Approximate values from a learned model for known or invented materials (not simulated directly):

According to ML-r2SCAN+rVV10 with HSE06 band edges, P4/nmm BiOI(001) on R-3m Sb2Te3(0001) has a VBO (BiOI − Sb2Te3) of -2.15 eV. According to ML-DFT-r2SCAN, Tb3InSe6 (Pnnm) has an incompressibility of 71 GPa. At the ML-r2SCAN on a learned potential's paths level, Ti migration by the interstitial mechanism in Ti3Ge (Pm-3n) (path: the easiest) shows a migration energy of 0.08 eV. At the ML-HSE06 with spin-orbit coupling level, NaBeGaCuS3 (Cc) shows a predicted bandgap energy of 2.62 eV. According to ML-r2SCAN+rVV10 with HSE06 band edges, P63mc GaN(10-10) on Pmn21 Cu2HgSiSe4(010) has a VBO (GaN − Cu2HgSiSe4) of -1.07 eV. According to ML-r2SCAN, quasi-harmonic to first order, Ti5Rh4Ga (P4/mmm) has a mean linear thermal expansion coefficient at 300 K from r2SCAN of 9.7 ppm/K. At the ML-DFT-r2SCAN level, the (110) surface of RhGe2 (I4/mcm) shows an electron work function of 4.62 eV. At the ML-r2SCAN+rVV10 with HSE06 band edges level, Fm-3m CaF2(111) on Ia-3 Lu2O3(110) shows a VBO (CaF2 − Lu2O3) of -3.22 eV.